Machine-learning estimates, not calculations

- monoclinic HfO2 in P21/c, N on O's site next to interstitial vanadium (V, which isn't a vacancy): surrogate HSE06 hybrid DFT binding energy of the complex for Fermi level at the host's own trapped hole's level (positive = bound) -2.42 eV